Compound, Space group, System, Method, Lattice contribution to the thermal conductivity with 100 nm grains [W/(m K)]
Sr₂GeTe₂S₂, P6₃/mmc, at 300 K, ML-r²SCAN+rVV10, 0.85
AgY₅S₈, F4̄3m, at 300 K, ML-r²SCAN+rVV10, 1.53
Cr₄MnMgSe₈, P2, at 300 K, ML-DFT-r2SCAN, 3.84
CaMn2BiAs, P3m1, at 300 K, ML-r²SCAN+rVV10, 2.20
Sc2Si2O7, Fd-3m, at 300 K, ML-r²SCAN+U, 5.4
Cd3HgS4, P-43m, at 300 K, ML-DFT-r2SCAN, 1.55
GaSc3N4, Pmn21, at 300 K, ML-DFT-r2SCAN, 13.1
SrBi2O4, C2/m, at 300 K, ML-r²SCAN+rVV10, 2.42